ML-HSE06 gives Cu(Mg) in orthorhombic SrMgO₂ in Cmcm (remark: further charges may be stable) a charge-state transition level (+/0) referenced to the VBM of 1.0 eV.
ML-r2SCAN with HSE06 band edges predicts that interstitial H in KIO4 in I41/a (remark: further charges may be stable) has a charge-state transition level (+/0) referenced to the VBM of 2.9 eV.
ML-HSE06 predicts that V(Y) in triclinic LaY₇Al₂₁Sb₃P₃₂ in P1 (remark: further charges may be stable) has a charge-state transition level (+/0) referenced to the VBM of 0.3 eV.
ML-HSE06 gives La(Ba) in trigonal BaMg₂P₂ in P3̄m1 (remark: further charges may be stable) a charge-state transition level (+/0) referenced to the VBM of 1.8 eV.
ML-HSE06 gives Pt(Ag) in monoclinic Ag₂CdGeTe₂Se₂ in C2 (remark: further charges may be stable) a charge-state transition level (+/0) referenced to the VBM of 0.4 eV.
ML-DD-RSH-CAM predicts that Mn(Zn) in tetragonal NaZnP in P4/nmm (remark: further charges may be stable) has a charge-state transition level (+/0) referenced to the VBM of 0.0 eV.
ML-HSE06 gives F(O) in orthorhombic magnesium diselenite (MgSe₂O₅) in Pbcn (remark: further charges may be stable) a charge-state transition level (+/0) referenced to the VBM of 2.3 eV.
ML-r2SCAN+rVV10 with HSE06 band edges predicts that Sr(Rb) in rhombohedral RbDyS₂ in R3̄m (remark: further charges may be stable; 4f levels left out) has a charge-state transition level (+/0) referenced to the VBM of 3.2 eV.